Surrogate-model predictions for real and hypothetical materials (not first-principles results)

[ML-r2SCAN+rVV10] Td-MoTe₂–monolayer SnS interface: unrelaxed work of adhesion = 0.33 J/m²
[ML-r²SCAN] cubic Laves phase ZrIr₂, (311) facet: WF = 4.36 eV
[ML-r²SCAN] LaSn3 on AlN(000-1): specific interfacial energy = 1.37 J/m²
[ML-r²SCAN] amorphous SiO2/HfO2 with an oxide layer of 75% Pr and 25% Sc (remark: a learned potential made the glass; this method failed a lab check; the HfO2 is largely crystalline): threshold voltage shift = -0.518 V